Compound, Method, Remark, n-type SBH [eV]
C2 BaTi2O5(001) covered by P6_3/mmc Ti(0001), ML-r²SCAN+rVV10 with HSE06 band edges, this method failed a lab check, 0.23